Output of a DFT surrogate for materials that may not exist (not calculations)

ML-r²SCAN+rVV10 run on amorphous Ge20Sb52Te28 (at.%) (remark: a learned potential made the glass) finished: E-modulus = 30.0 GPa
ML-r²SCAN+rVV10 run on amorphous Al2O3–WO3 (40.8 mol% Al2O3, 59.2 mol% WO3) (remark: a learned potential made the glass) finished: E-modulus = 69 GPa